Estimated by a model fitted to DFT

[ML-r2SCAN+rVV10] cubic Fe(100)/monoclinic YTaO4(001) (remark: this method failed a lab check: work of separation): work of separation W_sep = 1.46 J/m^2